Machine-learning estimates, not calculations

Compound; Symmetry; System; Functional; Binding energy (positive if they attract) (As_Hf(-3) + Co_i(0) → As_Hf–Co_i(-3)) [eV]
monoclinic HfO2; P21/c; single Co interstitial as a nearest neighbour of As occupying one Hf site; estimated HSE06; 1.35